# Predictions of a model fitted to DFT for possibly hypothetical materials (not calculations)

ML Bi₂Se₃ contacted by Pb(110) | ML-r2SCAN+rVV10 | unrelaxed work of separation W_sep: 0.5 J m-2
K₃Ce₃PaIn₃S₁₁ [Pm3̄m, no. 221] | ML-r2SCAN+rVV10 | modulus of rigidity (G): 22 GPa
hexagonal HoPdAl | ML-r2SCAN | heat of formation: -0.9 eV atom⁻¹
Sc₄CS₂ [Cmmm, no. 65] | ML-r2SCAN+rVV10 | estimated energy band gap: 0.0 eV